Properties predicted by machine learning for real and hypothetical materials

Calculations on Mg3Ni2Tm2 (space group R-3m) with ML-r2SCAN yield a formation energy of -0.26 eV per atom.
Calculations on the Al₀.₅Ga₀.₅As₀.₄₃₇₅P₀.₅₆₂₅/MgS heterojunction grown on ZnSe(001) with ML-HSE06+SOC (remark: this method failed a lab check) yield an electron barrier from the first layer into the second of 0.30 eV.